Machine-learning estimates, not calculations

Formula, Symmetry, System, Functional, Result
monoclinic HfO₂, P2₁/c, nearest-neighbor As_O–I_O pair, ML-predicted HSE, pair binding energy for (As_O-I_O)•• formed from As_O• + I_O• (positive = bound) 1.1 eV
InGaZnO₄, P2/m, "nearest-neighbor Ge_Ga–Hf_In pair, alloy in an ordered configuration", ML-HSE, pair binding energy for Fermi level in the middle of the gap (positive = bound) -0.2 eV
α-quartz SiO₂, -, nearest-neighbor Ge_Si–O_Si pair, ML-HSE, pair binding energy for neutral defects (positive = bound) 0.31 eV
4H-SiC, P63mc, "Ga on C's site next to vanadium (V, which isn't a vacancy) on C's site", estimated HSE, pair binding energy for (Ga_C-vanadium_C)× formed from Ga_C′ + vanadium_C• (positive = bound) 0.79 eV